These calculated values have been blurred a little, so none is exact.

The approximate r²SCAN+rVV10 with HSE06 band edges result for the electron barrier from the lower sheet into the upper of 1L-BiTeCl/1L-MoS₂ is about -0.96 eV.
For a system consisting of 1L-In2Se3-oct/1L-ZrSe₃ (remark: unreliable, as it has next to no gap), the approximate r²SCAN+rVV10 with HSE06 band edges electron barrier from the lower sheet into the upper is about -0.74 eV.
The electron barrier from the lower sheet into the upper obtained with approximate r²SCAN+rVV10 with HSE06 band edges for 1L-ZrSe₃/1L-InSe is -1.33 eV.
Method: approximate r²SCAN+rVV10 with HSE06 band edges; property: electron barrier from the lower sheet into the upper; structure: HfSe3 on BiOBr; value: about 0.6 eV.
As for 1L-MoO₃/1L-ZrSSe (remark: unreliable, as it has next to no gap), the electron barrier from the lower sheet into the upper with approximate r²SCAN+rVV10 with HSE06 band edges comes out at -0.69 eV.
Turning to 1L-Mo₀.₂₅W₀.₇₅Te₂/1L-PtTeSe, the approximate r²SCAN+rVV10 with HSE06 band edges electron barrier from the lower sheet into the upper amounts to about 0.9 eV.
Our approximate r²SCAN+rVV10 with HSE06 band edges estimate of the electron barrier from the lower sheet into the upper for 1L-PtS₂/1L-WSe₂ is about -0.8 eV.
The entry for 1L-WSTe/1L-MoSSe records the approximate r²SCAN+rVV10 with HSE06 band edges electron barrier from the lower sheet into the upper as 0.61 eV.
Entry for 1L-PtSe₂/1L-In2Se3-tet: approximate r²SCAN+rVV10 with HSE06 band edges electron barrier from the lower sheet into the upper = about -0.18 eV.
Note on 1L-PdS₂/1L-MoSe₂: electron barrier from the lower sheet into the upper with approximate r²SCAN+rVV10 with HSE06 band edges is 0.15 eV.
Going by approximate r²SCAN+rVV10 with HSE06 band edges, the electron barrier from the lower sheet into the upper for 1L-PtSeTe/1L-WSeS should be 0.4 eV.
In this work, the electron barrier from the lower sheet into the upper for 1L-LaOBr/1L-MoSe₂ at the approximate r²SCAN+rVV10 with HSE06 band edges level is 1.44 eV.
The approximate r²SCAN+rVV10 with HSE06 band edges electron barrier from the lower sheet into the upper for 1L-MoTeS/1L-WSe₂ is about -1.77 eV.
